A fitted model's guesses for real and hypothetical materials (not first-principles results).

Task: estimate the ML-r2SCAN with spin–orbit coupling result for triclinic C₁₅H₁₉CoO in #2.
Answer: coefficient α of the linear-in-k spin splitting in the conduction band 0.0000 eV Å

Task: estimate the ML-r2SCAN with spin–orbit coupling result for monoclinic Li₂CeAg₂S₄ in #12.
Answer: coefficient α of the linear-in-k spin splitting in the conduction band 0.0000 eV Å

Task: estimate the ML-r2SCAN with spin–orbit coupling result for orthorhombic AlSF in #62.
Answer: coefficient α of the linear-in-k spin splitting in the conduction band 0.0000 eV Å

Q: What does ML-r2SCAN with spin–orbit coupling give for HgSi2I4 in R-3m?
A: The coefficient α of the linear-in-k spin splitting in the conduction band is 0.0000 eV Å.

Q: What does ML-r2SCAN with spin–orbit coupling give for triclinic C₁₂H₉NO₄ in #2?
A: The coefficient α of the linear-in-k spin splitting in the conduction band is 0.0000 eV Å.

Task: estimate the ML-r2SCAN with spin–orbit coupling result for Ca4SiI4 in R-3m.
Answer: coefficient α of the linear-in-k spin splitting in the conduction band 0.0000 eV Å

Task: estimate the ML-r2SCAN with spin–orbit coupling result for B6AsP5 in C2.
Answer: coefficient α of the linear-in-k spin splitting in the conduction band 0.0521 eV Å

Task: estimate the ML-r2SCAN with spin–orbit coupling result for CsCd4GeSbSe9S2 in P21/m.
Answer: coefficient α of the linear-in-k spin splitting in the conduction band 0.0000 eV Å

Task: estimate the ML-r2SCAN with spin–orbit coupling result for monoclinic Ag₃RuCl₆ in #12.
Answer: coefficient α of the linear-in-k spin splitting in the conduction band 0.0000 eV Å

Q: What does ML-r2SCAN with spin–orbit coupling give for Re10H10K2O8W2 in P21/c?
A: The coefficient α of the linear-in-k spin splitting in the conduction band is 0.0000 eV Å.

Task: estimate the ML-r2SCAN with spin–orbit coupling result for monoclinic BaZr₂SnSe₆ in #8.
Answer: coefficient α of the linear-in-k spin splitting in the conduction band 0.1240 eV Å

Q: What does ML-r2SCAN with spin–orbit coupling give for monoclinic Li₂SnTeO₆ in #14?
A: The coefficient α of the linear-in-k spin splitting in the conduction band is 0.0000 eV Å.

Task: estimate the ML-r2SCAN with spin–orbit coupling result for rhombohedral Cs₆CdF₈ in #148.
Answer: coefficient α of the linear-in-k spin splitting in the conduction band 0.0000 eV Å

Task: estimate the ML-r2SCAN with spin–orbit coupling result for triclinic C₁₄H₁₄CdRe₂N₂O₄ in #2.
Answer: coefficient α of the linear-in-k spin splitting in the conduction band 0.0000 eV Å

Task: estimate the ML-r2SCAN with spin–orbit coupling result for triclinic C₁₆H₁₄Se₂O₃ in #2.
Answer: coefficient α of the linear-in-k spin splitting in the conduction band 0.0000 eV Å

Q: What does ML-r2SCAN with spin–orbit coupling give for triclinic C₃H₁₁Br₃InNTi in #1?
A: The coefficient α of the linear-in-k spin splitting in the conduction band is 0.0920 eV Å.

Task: estimate the ML-r2SCAN with spin–orbit coupling result for triclinic C₁₂H₁₆ClN₅O₂S in #2.
Answer: coefficient α of the linear-in-k spin splitting in the conduction band 0.0000 eV Å

Task: estimate the ML-r2SCAN with spin–orbit coupling result for monoclinic Ca₂Ti₃In₄S₁₄ in #8.
Answer: coefficient α of the linear-in-k spin splitting in the conduction band 0.0671 eV Å

Task: estimate the ML-r2SCAN with spin–orbit coupling result for tetragonal Sr₃I₂F₄ in #139.
Answer: coefficient α of the linear-in-k spin splitting in the conduction band 0.0000 eV Å

Q: What does ML-r2SCAN with spin–orbit coupling give for C9H6FNO3S in P-1?
A: The coefficient α of the linear-in-k spin splitting in the conduction band is 0.0000 eV Å.

Task: estimate the ML-r2SCAN with spin–orbit coupling result for monoclinic Ba₄Sb₂IBr in #10.
Answer: coefficient α of the linear-in-k spin splitting in the conduction band 0.0000 eV Å

Task: estimate the ML-r2SCAN with spin–orbit coupling result for triclinic C₁₃H₁₁N₃O in #2.
Answer: coefficient α of the linear-in-k spin splitting in the conduction band 0.0000 eV Å

Q: What does ML-r2SCAN with spin–orbit coupling give for cubic HoLuF₆ in #225?
A: The coefficient α of the linear-in-k spin splitting in the conduction band is 0.0000 eV Å.

Q: What does ML-r2SCAN with spin–orbit coupling give for CaAs2O6 in P-31m?
A: The coefficient α of the linear-in-k spin splitting in the conduction band is 0.0000 eV Å.